Estimates for ideal, clean interfaces

With ML-predicted r2SCAN+rVV10, we obtain for I4/mmm TaNi2(001) on Cmcm CaAg(111) a work of interfacial separation of 2.64 J/m2.
With ML-predicted r2SCAN+rVV10, we obtain for the hexagonal MgB2 (10-11)/orthorhombic PtGe2 (110) interface a work of interfacial separation of 2.31 J/m2.
With ML-predicted r2SCAN+rVV10, we obtain for Fm-3m CoSi2(111) on Pnnm CuSe2(010) a work of interfacial separation of 1.22 J/m2.
With ML-predicted r2SCAN+rVV10, we obtain for the orthorhombic HfSi (001)/orthorhombic Ni2Ge (100) interface a work of interfacial separation of 3.59 J/m2.
With ML-predicted r2SCAN+rVV10, we obtain for the trigonal SiTe2 (10-10)/orthorhombic YGe (111) interface a work of interfacial separation of 1.17 J/m2.
Calculations on the cubic BAs (110)/monoclinic ZnWO4 (111) interface with ML-predicted r2SCAN+rVV10 yield a work of interfacial separation of 0.58 J/m2.
Calculations on the orthorhombic NbB (111)/monoclinic PbTi3O7 (100) interface with ML-predicted r2SCAN+rVV10 (remark: this method failed a lab check: work of separation) yield a work of interfacial separation of 1.67 J/m2.
With ML-predicted r2SCAN+rVV10, we obtain for Au(111) on Pb-ended PbTiO3(100) (tetragonal perovskite structure) (remark: this method failed a lab check: a work of adhesion's change between two substrates) a work of separation (WoS) of 0.73 J/m2.
Calculations on the tetragonal HfH2 (112)/tetragonal ZnCN2 (110) interface with ML-predicted r2SCAN+rVV10 (remark: this method failed a lab check: work of separation) yield a work of interfacial separation of 1.29 J/m2.
With ML-predicted r2SCAN+rVV10, we obtain for P42/mnm RuO2(100) on I-42d CuInS2(110) (remark: this method failed a lab check: work of separation) a work of interfacial separation of 0.87 J/m2.
With ML-predicted r2SCAN+rVV10, we obtain for Pm-3m ZrRh3(111) on P4/nmm ThOS(001) (remark: this method failed a lab check: work of separation) a work of interfacial separation of 2.12 J/m2.
With ML-predicted r2SCAN+rVV10, we obtain for the hexagonal TlInS2 (0001)/cubic BaF2 (111) interface a work of interfacial separation of 0.19 J/m2.
Calculations on the rhombohedral Ni3C (01-12)/cementite-type Cr3C (001) interface with ML-predicted r2SCAN+rVV10 yield a work of interfacial separation of 5.04 J/m2.
With ML-predicted r2SCAN+rVV10, we obtain for P-3m1 Ta2C(0001) on P6422 TaSi2(10-10) a work of interfacial separation of 4.41 J/m2.
Calculations on the delafossite PtCoO2 (01-12)/orthorhombic BaPd (111) interface with ML-predicted r2SCAN+rVV10 yield a work of interfacial separation of 1.95 J/m2.
Calculations on the rhombohedral KNdTe2 (10-14)/orthorhombic InI (010) interface with ML-predicted r2SCAN+rVV10 yield a work of interfacial separation of 0.48 J/m2.